Within ML-r2SCAN+rVV10 with HSE06 band edges, the trigonal Tm2O2S(0001)/cubic BeSe(110) heterojunction (remark: 4f levels left out) is found to have a valence offset (film less substrate) of -1.25 eV. Within ML-r2SCAN+rVV10, amorphous hafnium zirconium aluminum oxynitride (Hf0.56Zr0.36Al0.08O1.601N0.239) (remark: a learned potential made the glass) is found to have a density of 7.77 g/cm³. the kesterite-type Cu2ZnGeTe4(001)/tetragonal Cu2CdSiTe4(001) interface was studied in ML-r2SCAN+rVV10 (remark: this method failed a lab check), where its work of separation equals 0.84 J/m². Within ML-r²SCAN, Mg4CoIr2 (space group C2/m) is found to have a plasma frequency of 3.24 eV. Within ML-r²SCAN, CaGa11FePd5 (space group I4/m) is found to have a plasma frequency of 3.39 eV. Cr3Fe7B2 (space group R-3m) was studied in ML-r²SCAN, where its plasma frequency equals 2.33 eV. P21/m TiS3(001) on Fm-3m MgO(100) was studied in ML-r2SCAN+rVV10 with HSE06 band edges, where its valence offset (film less substrate) equals 0.56 eV. Within ML-r²SCAN, amorphous Al60Si35Ba5 oxynitride with 34% N (remark: a learned potential made the glass) is found to have a static dielectric constant of 8.6. Fm-3m Au(110) on R-3c IrF3(01-12) was studied in ML-r2SCAN+rVV10 with HSE06 band edges (remark: this method failed a lab check), where its electron barrier equals 2.24 eV. C12H18N4O6 (space group P21/c) was studied in ML-r²SCAN, where its static dielectric constant equals 4.33. Within ML-r2SCAN+rVV10, ordered Sr0.5Ca0.5Te0.5Se0.5 (space group Pmmn) is found to have a hole mass of 0.62 m_e. amorphous Ge0.79Al0.21Ox was studied in ML-r²SCAN (remark: a learned potential made the glass), where its static dielectric constant equals 6.30. Within ML-r2SCAN+rVV10, the (0 1 0) K2Ra2Se3 surface (space group Pmmn) is found to have an ionization energy of 3.76 eV. 1L phosphorene supported on Zn(10-10) was studied in ML-r2SCAN+rVV10, where its unrelaxed work of separation equals 0.51 J/m². the Hg0.4375Zn0.25Cd0.3125Se/MgS0.4375Te0.5625 heterojunction on In0.25Al0.75Sb(001) was studied in ML-HSE06 + spin-orbit coupling (remark: this method failed a lab check), where its electron barrier from the first layer into the second equals 1.72 eV. Ba10Ni5Ta4O30 (space group R-3m) was studied in ML-r2SCAN+U, where its mean electron effective mass equals 7.7 m_e. P63/mmc Ru(10-11) on Pnma SrSnO3(010) was studied in ML-r2SCAN+rVV10 with HSE06 band edges (remark: this method failed a lab check), where its electron barrier equals 0.78 eV. TaSi4IrRh3 (space group P-1) was studied in ML-HSE06+D3 (remark: without LO-TO splitting), where its highest zone-center phonon frequency equals 476 cm-1. chalcopyrite CdSiP2 was studied in ML-r²SCAN, where its static dielectric constant equals 12.0. LaGaNi2Al (space group I-4m2) was studied in ML-r²SCAN, where its plasma frequency equals 4.86 eV. CsTaN2 (space group C2/c) was studied in ML-r²SCAN, where its hole mass equals 1.43 m_e. the trigonal Ta2C(01-11)/D88 Ti5Si3(0001) interface was studied in ML-r2SCAN+rVV10 (remark: this method failed a lab check), where its work of separation equals 3.87 J/m². Within ML-r2SCAN+rVV10, Fm-3m Pt(110) on Fm-3m Co2FeGa(100), fit 2 (remark: this method failed a lab check) is found to have a work of separation of 5.27 J/m². InPO4 (space group I-4) was studied in ML-r²SCAN, where its mean electron effective mass equals 0.57 m_e.